# Approximate values from a learned model for possibly hypothetical materials (not simulated directly)

Within ML-r2SCAN, KGaFeSb4Se4 in R3m is found to have a magnetisation μ_0M of 0.000 T.